# A fitted model's guesses for real and hypothetical materials (not first-principles results)

Crystal & Symmetry & System & Theory & Result \\
\hline
trigonal CuGa$_{2}$Si$_{2}$O$_{8}$ & P$\bar{3}$c1 & - & ML-r²SCAN & r2SCAN-BTE orientationally averaged lattice thermal conductivity at 300 K in the isotopically pure limit 10.4 W/mK \\
NdNb7O19 & P1, No. 1 & temperature: 300 & ML-r²SCAN & r2SCAN-BTE orientationally averaged lattice thermal conductivity at 300 K in the isotopically pure limit 2.38 W/mK \\
rhombohedral La$_{2}$HgTiO$_{6}$ & R$\bar{3}$m & temperature: 300 & ML-r²SCAN & r2SCAN-BTE orientationally averaged lattice thermal conductivity at 300 K in the isotopically pure limit 2.89 W/mK \\
monoclinic Na$_{3}$Zr$_{4}$AgAs$_{4}$O$_{20}$ & C2/c & - & ML-r²SCAN & r2SCAN-BTE orientationally averaged lattice thermal conductivity at 300 K in the isotopically pure limit 1.01 W/mK \\
tetragonal Ag$_{2}$InAlSe$_{4}$ & I$\bar{4}$ & at 300 K & ML-r²SCAN+rVV10 & phonon thermal conductivity of the isotopically pure crystal 0.57 W/mK \\
C10H8N2S2 & P21/c & at 300 K & ML-r²SCAN & phonon thermal conductivity of the isotopically pure crystal 1.60 W/mK \\
orthorhombic LiAlTeSe & I2$_{1}$2$_{1}$2$_{1}$ & at 300 K & ML-r²SCAN+rVV10 & phonon thermal conductivity of the isotopically pure crystal 7.0 W/mK \\
Sr3TeO6 & R-3m & at 300 K & ML-r²SCAN & phonon thermal conductivity of the isotopically pure crystal 2.11 W/mK \\
monoclinic zinc borate phosphate & P2$_{1}$/c & temperature: 300 & ML-r²SCAN & r2SCAN-BTE orientationally averaged lattice thermal conductivity at 300 K in the isotopically pure limit 1.66 W/mK \\
tetragonal GaB$_{4}$As$_{5}$ & I$\bar{4}$m2 & temperature: 300 & ML-r²SCAN+rVV10 & r2SCAN-BTE orientationally averaged lattice thermal conductivity at 300 K in the isotopically pure limit 110 W/mK \\
monoclinic ScSb$_{3}$Te$_{6}$ & P2$_{1}$/m & - & ML-r²SCAN+rVV10 & r2SCAN-BTE orientationally averaged lattice thermal conductivity at 300 K in the isotopically pure limit 0.78 W/mK \\
trigonal TmCuO$_{3}$ & P3 & at 300 K & ML-r²SCAN+U & phonon thermal conductivity of the isotopically pure crystal 5.3 W/mK \\
rhombohedral Mg$_{2}$ZnN$_{2}$ & R$\bar{3}$m & temperature: 300 & ML-r²SCAN & r2SCAN-BTE orientationally averaged lattice thermal conductivity at 300 K in the isotopically pure limit 18.8 W/mK \\
Ca3CdS4 & P-43m & - & ML-r²SCAN & r2SCAN-BTE orientationally averaged lattice thermal conductivity at 300 K in the isotopically pure limit 5.7 W/mK \\
Ca2ThZnF10 & P3 & at 300 K & ML-r²SCAN & phonon thermal conductivity of the isotopically pure crystal 1.54 W/mK \\
rhombohedral ZnGaAsS & R3m & - & ML-r²SCAN+rVV10 & r2SCAN-BTE orientationally averaged lattice thermal conductivity at 300 K in the isotopically pure limit 21.9 W/mK \\